# Machine-learning estimates for real and hypothetical materials

[ML-r2SCAN+U+rVV10 shifted to the HSE06 gap] Mn3FeBr8 (C2/m): V-number = 25.6
[ML-r2SCAN+U shifted to the HSE06 gap] sodium thallium manganese bromide (NaTlMnBr4) (#11): V-number = 23.2
[ML-r2SCAN+U shifted to the HSE06 gap] lithium lanthanum manganese oxide (LiLa3Mn2O9) (#164): V-number = 20.9
[ML-r2SCAN shifted to the HSE06 gap] Ca2TeMo2H3I3 (#4): V-number = 8.4
[ML-r2SCAN shifted to the HSE06 gap + spin-orbit coupling] Tl2Np2K3I13F2 (#2): V-number = 8.2
[ML-r2SCAN shifted to the HSE06 gap] ZnSrTeO5 (#15): V-number = 34.1
[ML-r2SCAN shifted to the HSE06 gap] ordered Cd0.25Zn0.75S (#215): V-number = 15.3
[ML-r2SCAN+rVV10 shifted to the HSE06 gap] Co3Ta3K5Te2S12 (#4): V-number = 7.1